Estimates, from a fitted model

compound | ML-estimated band gap [eV]
GaP₀.₈Sb₀.₂ is 1.79
As4 In7 Sb3 is 0.13
FeTe₀.₇₇S₀.₂₃ is 0.54
Na2HfTeO6 is 3.63
Al1 N2 Ta1 (R3̄m) is 1.83
Ag2 Mg1 Se4 Sn1 is 1.53
Ce1 Ho1 S3 is 1.31
Li2 Mn1 Sn1 Te4 is 0.98
La2Ge0.8Si0.2Se5 is 1.66
I2 Mn3 O21 Te2 W3 is 2.77
RbSn₀.₈Ge₀.₂Br₃ is 1.97
Lu1 Mn2 O6 Tb1 is 1.12
Hf3P4 (I-43d) is 0.55
As1 Li1 Mg1 S3 (Cc) is 2.58
Sr₂Zn₀.₉Mg₀.₁P₂ is 1.63
Na₀.₆K₀.₄Ag₂PS₄ is 2.87
Sb₁.₉Sc₀.₁Te₃ is 0.32
Cu3 O3 Y1 is 2.30
Ba0.6Sr2.4Co2O6 is 1.11
Sn₀.₉₁Al₀.₀₉O₂ is 4.04
Tb0.8Ho0.2Cu3Te3 is 0.38
Cs₂WO₁.₈₅Cl₄.₁₅ is 3.07
CrO6OsSr0.05Ba1.95 is 0.89
Dy0.6Lu0.4PO4 is 8.17
CuP2Se6Tl is 1.50
Ag₀.₇Na₀.₃F is 3.50
K1 Se5 Y3 is 2.05
Cs₀.₀₅SrLi₀.₉₅BS₃ is 3.61
BaSn₀.₇Si₀.₃O₃ is 3.61
Cu2 Mg1 Sn1 Te4 is 0.93
Bi₂Te₀.₄₂Se₂.₅₈ is 0.29
Mg₀.₉₆Ba₀.₀₄Cl₂ is 7.58